Estimates, from a fitted model

compound | ML-estimated electrical resistivity [μΩ-cm]
Ir₃Y is 91
CoNb₄Os₃ is 97
B₁₀Gd₃Mg₂₉Si₄ is 57
As₇Co₃Ti is 144
NbRhTe₅ is 54
K₀.₉₅Ni₁.₈₆SeTe is 234
Ir₂PbYb₂ is 57
ZrAuLa is 140
Dy₃Fe₃Ge₂Si is 236
Rh₀.₇Sn₂.₃ is 77
Ir0.92Pt0.08O2 is 17.2
GdCoRh3 is 51
C2GaTa3 (P63/mmc) is 94
Cu₃Eu₂Ni is 30.9
CdGa₃Se is 57
Gd4NbHg is 146
AsCa₃Na is 48.6
MoSiZr is 62
BiMg (Fm3̄m) is 34.2
ErNi₄Ta₂ is 80
BY₃ is 97
Ni₀.₅₆Ru₁.₄₄As (P6̄2m) is 155
Fe₃Ga₂SiTm₃ is 166
Au₅CeEu is 53